None of the values below was calculated or measured; each is a machine-learned estimate of what the named method would yield. Some random noise has been added.

At the ML-estimated HSE06 level, the total association energy (energy released when the vacancy and all dopants come together, all species neutral) for a vacancy with two Sb and one Mg on neighbouring lattice sites in germanium is 4.9 eV.
With exchange and correlation described by ML-estimated HSE06, the neutral-state binding energy for Ni at a site normally held by Si next to a single H atom replacing Si in silicon is 1.7 eV.
Here the binding energy (drop in energy from two distant neutral defects to one neutral pair) for SiGe (F-43m) containing a single Ag interstitial and one S atom in an interstitial position as nearest neighbours is given by ML-estimated HSE06 as about 1.1 eV.
For an overlayer of Sn(100) on TaN(10-11) (ε-TaN structure) with 6.3e14 H atoms per square centimetre at the buried interface (remark: not checked against measurements), the relaxed separation work (lower of the values for leaving the impurity on the film or on the substrate) expected from ML-estimated r2SCAN is 0.8 J/m².
This section concerns LaAlO3 containing an extra H atom between lattice sites and the Zr_La substitutional defect as nearest neighbours (remark: all defects neutral), whose pairwise binding energy in ML-estimated HSE06 is 1.85 eV.
The ML-estimated r2SCAN functional places the impurity-modified work of separation for the Ir(111)/HfO2(111) (baddeleyite structure) junction incorporating Ti at a coverage of 0.60 ML (remark: not checked against measurements) at 1.6 J/m².
For a film of Cd(0001) on molybdenum disilicide-type MoSi2(110) with 7.6e14 N atoms per square centimetre at the interface (remark: this method has passed no lab check, and failed one on pairs that react), the ML-estimated r2SCAN+rVV10 relaxed separation energy per unit area is 0.98 J/m2.
Note on HfO2(111) (baddeleyite structure) coated with Ir(111), with a sheet density of 1.2e15 O atoms per cm² at the boundary (remark: not checked against measurements): work of separation (relaxed, with the impurity staying on whichever surface gives the lower energy) with ML-estimated r2SCAN is about 0.0 J/m2.
The interfacial segregation energy that ML-estimated r2SCAN assigns to Cl at an interstitial site at the Ge(111) face beneath a layer of Os (remark: an idealized interface) is -2.4 eV.
ML-estimated r2SCAN segregation energy (dopant energy at the best interface site minus that inside the semiconductor) for a single Mo interstitial in the interfacial region of alpha-FeSi2 (tetragonal)/Si(001) (remark: an idealized interface): -2.1 eV.
